ML-DFT-r2SCAN predicts that AsLaMoNiSb (space group P-3m1) has a lowest plasmon energy ħω_pl of 15.7 eV.
ML-DFT-r2SCAN gives GeLaSi (space group C2/m) a lowest plasmon energy ħω_pl of 13.9 eV.
ML-r2SCAN+rVV10 gives Sb8Te4W (space group Pmm2) a lowest plasmon energy ħω_pl of 16.4 eV.
ML-r2SCAN+rVV10 gives the potassium iridium aluminum germanide KIr4Al3Ge (space group R-3m) a lowest plasmon energy ħω_pl of 17.0 eV.
ML-DFT-r2SCAN gives Y2RhGa6 intermetallic (space group P-1) a lowest plasmon energy ħω_pl of 14.5 eV.
ML-DFT-r2SCAN predicts that FeCo2Ni3Pt3 intermetallic (space group Imm2) has a lowest plasmon energy ħω_pl of 19.2 eV.
ML-DFT-r2SCAN predicts that TaSc2Ag intermetallic (space group Immm) has a lowest plasmon energy ħω_pl of 12.9 eV.
ML-DFT-r2SCAN predicts that W2CoIr intermetallic (space group P4/mmm) has a lowest plasmon energy ħω_pl of 15.4 eV.
ML-DFT-r2SCAN predicts that Ni3AuZn4 intermetallic (space group R-3) has a lowest plasmon energy ħω_pl of 12.9 eV.
ML-r2SCAN+rVV10 gives the hafnium beryllium arsenide HfBeAs2 (space group P3m1) a lowest plasmon energy ħω_pl of 18.3 eV.
ML-DFT-r2SCAN gives La4Zr10In21 intermetallic (space group C2/m) a lowest plasmon energy ħω_pl of 13.2 eV.
ML-r2SCAN+rVV10 gives the calcium silver germanide CaAgGe2 (space group P4/nmm) a lowest plasmon energy ħω_pl of 13.5 eV.
ML-DFT-r2SCAN gives the platinum silver germanide Pt9Ag17Ge (space group R3m) a lowest plasmon energy ħω_pl of 17.3 eV.
ML-DFT-r2SCAN gives La3Ag2Mg9 (space group Immm) a lowest plasmon energy ħω_pl of 10.7 eV.
ML-DFT-r2SCAN predicts that AgPdZn4 intermetallic (space group C2/m) has a lowest plasmon energy ħω_pl of 11.7 eV.
ML-r2SCAN+rVV10 predicts that BaBi3Pd4SeSn (space group P-6m2) has a lowest plasmon energy ħω_pl of 12.2 eV.
ML-DFT-r2SCAN gives La3YGa4 intermetallic (space group P4/mmm) a lowest plasmon energy ħω_pl of 12.5 eV.
ML-DFT-r2SCAN gives MnCo5Al6 intermetallic (space group Cmmm) a lowest plasmon energy ħω_pl of 19.5 eV.
ML-DFT-r2SCAN predicts that NiCuZnAl (space group F-43m) has a lowest plasmon energy ħω_pl of 14.8 eV.
ML-DFT-r2SCAN gives TbPtIn (space group P-62m) a lowest plasmon energy ħω_pl of 13.3 eV.
ML-DFT-r2SCAN gives Ti6IrMo2 intermetallic (space group C2/m) a lowest plasmon energy ħω_pl of 11.8 eV.
ML-DFT-r2SCAN predicts that ScTaGa4 intermetallic (space group R3m) has a lowest plasmon energy ħω_pl of 16.0 eV.
ML-DFT-r2SCAN predicts that Rh3CuIn4 intermetallic (space group R-3m) has a lowest plasmon energy ħω_pl of 12.7 eV.
ML-DFT-r2SCAN gives the hafnium zirconium silicide Hf2ZrSi2 (space group P4/mbm) a lowest plasmon energy ħω_pl of 18.3 eV.